Please note that all values here are machine-learned estimates of the indicated method's results, not actual calculations or measurements. Some random noise has been added.

Based on ML-estimated HSE06, the pair binding energy for a defect pair in monolayer MoTe2 with the Bi_Mo substitutional defect next to one Nb atom adsorbed on the sheet (remark: all defects neutral) is estimated at 2.0 eV.
This section concerns the nearest-neighbour configuration of an empty Si lattice site and the Al_Si substitutional defect in SiGe, ordered as zinc blende (the real alloy is random), whose binding energy (separated minus paired, all defects neutral) in ML-estimated HSE06 is about 0.7 eV.
If ML-estimated HSE06 is used for SiGe, ordered as zinc blende (the real alloy is random) with Li at an interstitial site sitting right next to Pt at a site normally held by Ge, the resulting pair dissociation energy (energy needed to split the neutral pair into isolated neutral defects) is about 1.5 eV.
ML-estimated HSE06 predicts the sequential binding energy (energy with which the preformed neutral cluster holds one further neutral interstitial) for interstitial Mo bound to a monovacancy with two In substituted in its first shell in Si to be 1.8 eV.
The ML-estimated HSE06 neutral-pair binding energy (positive when the pair is more stable than its separate neutral parts) for Si at a site normally held by O with a single Cu atom replacing Ce as its nearest neighbour in CeO2 (Fm-3m) is 4.2 eV.
